amorphous boron silicon germanium oxide (Si/(B+Si+Ge) = 0.27, Ge/(B+Si+Ge) = 0.16)
functional: ML-r²SCAN
remark: a learned potential made the glass
low-frequency dielectric constant: 3.86

rhombohedral LiMg3OsO6 [R-3c, rhombohedral], (10-11) surface plane, from the bulk band edges
functional: ML-r²SCAN
VBM depth below vacuum: 4.63 eV

triclinic Rb6Ge3Sb3Te6As7 [P-1, triclinic], (0 0 1) surface plane
functional: ML-r²SCAN
γ_surf: 0.13 J m⁻²

trigonal Na3CeY2S6 [P3112, trigonal], Na_{i} center, defect formation energy minimized over growth conditions
functional: ML-r²SCAN+rVV10 with HSE06 band edges
remark: further charges may be stable
midgap formation energy: 0.60 eV

P42/mnm RuO2(110)/Fm-3m CaS(100) interface
functional: ML-r²SCAN+rVV10
remark: this method failed a lab check
W_sep: 0.84 J m⁻²

amorphous Fe40Si37Hf23 oxide
functional: ML-r²SCAN with HSE06's shift
remark: a learned potential made the glass; this method failed a lab check
predicted band gap energy by the Tauc method: 4.51 eV

tetragonal HfZrSnO6 [P42nm, tetragonal]
functional: ML-r²SCAN
effective mass of holes: 1.82 m_0

Ir5Al2B4 [Cm]
functional: ML-r²SCAN
plasma frequency ωp: 3.28 eV

GaAs/GaAs0.25P0.75 interface, strained to Al0.5625Ga0.4375As (001)
functional: ML-HSE06+SOC
remark: this method failed a lab check
valence band lineup (GaAs measured from GaAs0.25P0.75): 0.19 eV

Ba4CuPd3Ge19 [R3c], (11-23) surface
functional: ML-r²SCAN
γ_surf: 0.72 J m⁻²

orthorhombic Pd2Si2Al [Pmmm, orthorhombic]
functional: ML-r²SCAN, from the Fermi surface
average Drude plasma frequency: 5.42 eV

monoclinic Ba2Hf5ZrN5 [C2/m, monoclinic], N_{i} diffusion, path: the easiest
functional: ML-r²SCAN on a learned potential's paths
barrier height for migration: 1.42 eV

amorphous Ba48Ge37Ni15 oxide
functional: ML-r²SCAN+rVV10
remark: a learned potential made the glass
mass density (ρ): 5.14 g/cm³

rhombohedral ReBr3 [R-3m, rhombohedral], (11-23) surface plane
functional: an ML model of the study of adsorption in HSE06 (starting from r²SCAN+rVV10's structures)
ΔE_ads(CO) at the HSE06 level: -0.27 eV

In0.3125Ga0.6875As/Zn0.5625Cd0.4375S0.875Te0.125 interface, strained to GaAs (110)
functional: ML-HSE06+SOC
remark: this method failed a lab check
valence band lineup (In0.3125Ga0.6875As measured from Zn0.5625Cd0.4375S0.875Te0.125): 1.15 eV

Ba3As2In [P-62m], (11-20) surface
functional: ML-r²SCAN
γ_surf: 0.49 J m⁻²

rhombohedral Rb9Mg3Zn9Ag4F48 [R-3m, rhombohedral]
functional: ML-r²SCAN
predicted Eg: 0.00 eV

tetragonal K2CuTaS4 [P-4, tetragonal]
functional: ML-r²SCAN
heat of formation: -1.23 eV atom⁻¹

R-3m NaLuS2(0001)/I41/amd ScVO4(101) interface, coincidence cell 2
functional: ML-r²SCAN+rVV10
remark: this method failed a lab check
W_sep: 0.92 J m⁻²

rhombohedral RbGdTeSe [R3m, rhombohedral], (10-11) surface plane
functional: ML-r²SCAN
γ_surf: 0.44 J m⁻²

Al0.625Ga0.375As/GaAs0.3125P0.4375Sb0.25 interface, strained to GaAs (001)
functional: ML-HSE06+SOC
remark: this method failed a lab check
valence band lineup (Al0.625Ga0.375As measured from GaAs0.3125P0.4375Sb0.25): -0.53 eV

interface between HfIn and a-Al2O3
functional: ML-r²SCAN
remark: a learned potential made the glass; this method failed a lab check
effective work function of the metal on the dielectric: 3.96 eV

Cs3TiO6 [Cmc21]
functional: ML-r²SCAN+U
heat of formation: -1.84 eV atom⁻¹

K5LiF6 [C2/m]
functional: ML-r²SCAN
heat of formation: -2.94 eV atom⁻¹

amorphous SiLaON (30.6 at.% Si, 10.2 at.% La, 24.9 at.% O and 34.4 at.% N)
functional: ML-r²SCAN+rVV10
remark: a learned potential made the glass
E_form: -2.05 eV atom⁻¹

tetragonal Zr5In4 [I4/mmm, tetragonal]
functional: ML-r²SCAN
predicted Eg: 0.00 eV

rhombohedral Ge2S3F [R3, rhombohedral]
functional: ML-r²SCAN and r²SCAN+rVV10
static dielectric constant: 7.6

SrCa3Pt [Cmmm]
functional: ML-r²SCAN
modulus of elasticity in shear: 12.8 GPa

hexagonal Ti5Si3N [P63/mcm, hexagonal]
functional: ML-r²SCAN+rVV10
heat of formation: -1.16 eV atom⁻¹

Sc3Zr2Co2 [C2/m]
functional: ML-r²SCAN
B0: 82 GPa

tetragonal La3AlIn8Ni3 [I4/mmm, tetragonal]
functional: ML-r²SCAN
heat of formation: -0.50 eV atom⁻¹

triclinic Y3Ti2Ga2Ni6Ru6 [P1, triclinic]
functional: ML-r²SCAN
modulus of elasticity in shear: 67 GPa